{"compound": "CsBa2PaS5", "space_group": "Immm, #71", "method": "ML-r2SCAN+rVV10", "estimated energy band gap [eV]": 1.80}
{"compound": "ScSn5", "space_group": "C2/m, #12", "method": "ML-r2SCAN", "estimated energy band gap [eV]": 0.00}
{"compound": "YMg", "space_group": "C2/m, #12", "method": "ML-r2SCAN", "estimated energy band gap [eV]": 0.00}
{"compound": "Hf2Pt3Au3", "space_group": "R32, #155", "method": "ML-r2SCAN", "estimated energy band gap [eV]": 0.00}
{"compound": "Fe3NiOs4O16", "space_group": "P3, #143", "method": "ML-r2SCAN", "estimated energy band gap [eV]": 0.00}
{"compound": "AgGaGeSiP4", "space_group": "I-4, #82", "method": "ML-r2SCAN+rVV10", "estimated energy band gap [eV]": 0.97}
{"compound": "Tm10Sb7Mo", "space_group": "Pnma, #62", "method": "ML-r2SCAN", "remark": "4f levels left out", "estimated energy band gap [eV]": 0.00}
{"compound": "Bi2SiSe3", "space_group": "P-3m1, #164", "method": "ML-r2SCAN+rVV10", "estimated energy band gap [eV]": 0.00}
{"compound": "Nb5RhBi2", "space_group": "Pnma", "method": "ML-r2SCAN+rVV10", "estimated energy band gap [eV]": 0.00}
{"compound": "C12H26Br2Y2O2", "space_group": "P21/c, #14", "method": "ML-r2SCAN+rVV10", "estimated energy band gap [eV]": 4.70}
{"compound": "Dy3Co6Ge5", "space_group": "Immm, #71", "method": "ML-r2SCAN", "remark": "4f levels left out", "estimated energy band gap [eV]": 0.00}
{"compound": "TaV3O10", "space_group": "Pc", "method": "ML-r2SCAN+U", "estimated energy band gap [eV]": 1.98}